These calculated values have been blurred a little, so none is exact.

Q: What is the approximate r2SCAN E_seg (relative to bulk Si0.5Ge0.5) for C in place of Ge or Si at the interface of Si0.5Ge0.5 on Ge(001) (1.55×10¹⁴ per cm²) (remark: the alloy is an ordered stand-in)? A: about -0.1 eV.
The approximate HSE06 value of the charge-state transition level (-/0) referenced to the VBM for N substituting for O in monoclinic gallium oxide is about 2.51 eV.
System: Sc substituting for Hf paired with N substituting for O in monoclinic hafnium oxide (#14); functional: approximate r2SCAN; charge-state transition level (2-/+) referenced to the VBM: about 1.51 eV.
Checked the approximate PBE0 E_b for Ti_Si^- + H_i^+ ⇌ (Ti_Si-H_i)^0 (positive = bound) for H in an interstitial position paired with Ti substituting for Si in β-silicon nitride (#176) and got 0.96 eV.
Next is Li on Ga's site next to N on O's site in beta-Ga2O3 (C2/m), where approximate r2SCAN puts the E_b for Li_Ga^0 + N_O^2+ ⇌ (Li_Ga-N_O)^2+ (positive = bound) at about 2.79 eV.
Within approximate r2SCAN+rVV10 with HSE06 band edges, the Schottky barrier to the conduction band for fluorite-type nickel disilicide (111) on monazite-type lanthanum vanadate (001) (remark: this method failed a lab check: a barrier's change between two metals on one substrate) comes to 0.81 eV.
Going by approximate r2SCAN+rVV10 with HSE06 band edges, the CBO (Te2O5 − Ca2Si) for the monoclinic ditellurium pentoxide (100)/orthorhombic dicalcium silicide (001) interface should be -0.5 eV.
The E_mig for 3D diffusion that approximate r2SCAN assigns to interstitial Cu diffusion in garnet YAG (q=+1) is 0.08 eV.
The approximate r2SCAN prediction for the VBO (Si − Si0.75Ge0.25) of the interface of Si on Si0.75Ge0.25(001) (remark: the alloy is an ordered stand-in) is about -0.23 eV.
The approximate r2SCAN number for the E_b for Ga_Al^0 + Ge_Al^+ ⇌ (Ga_Al-Ge_Al)^+ (positive = bound) of Ge substituting for Al paired with Ga substituting for Al in wurtzite aluminum nitride (#186) is about 0.36 eV.
In this work, the ΔE_seg (deepest site) for the Mo host with Y solute at T = 550 K at the approximate r2SCAN level is about -1.73 eV.
